Surrogate-model predictions

Task: estimate the surrogate HSE06 result for Al on the Hf site paired with Li on the Hf site in monoclinic HfO2.
Answer: binding energy of the -1 complex 1.06 eV

Task: estimate the ML-estimated HSE06 result for a complex of Ti at a Ga site and a Zn atom occupying a Ga site in wurtzite GaN.
Answer: binding energy (Fermi level at the valence band's top) 0.28 eV